Calculated results with some random noise added

1. monoclinic ordered Hf$_{0.5}$Zr$_{0.5}$O$_2$ (Pc, No. 7), aluminum substituting for zirconium complexed with nitrogen substituting for oxygen, ordered alloy: approximate HSE06 (remark: the host may rearrange around Al_Zr–N_O(+4); the host may rearrange around N_O(+5); N_O(+5) may not be converged) binding energy (positive if they attract) (Al_Zr(-1) + N_O(+5) → Al_Zr–N_O(+4)) 3.42 eV
2. Si2N2O (Cmc21), F on O's site next to a vacancy of Si: approximate HSE06 (remark: the host may rearrange around F_O–v_Si(+1); v_Si can rearrange into a lower defect) binding energy (positive if they attract) (F_O(+1) + v_Si(0) → F_O–v_Si(+1)) 3.51 eV
3. wurtzite AlN (P63mc), Mg on Al's site next to S on N's site: approximate HSE06 binding energy (positive if they attract) (Mg_Al(-1) + S_N(+1) → Mg_Al–S_N(0)) 0.96 eV
4. cubic diamond (C), substitutional sulfur complexed with interstitial carbon: approximate HSE06 binding energy (positive if they attract) (Fermi level at the valence band's top) -0.18 eV